Machine-learning estimates, not calculations

{"compound": "polar orthorhombic HfO2", "system": "Fe interstitial with charge +3", "method": "ML-predicted r2SCAN", "migration barrier [eV]": 2.95}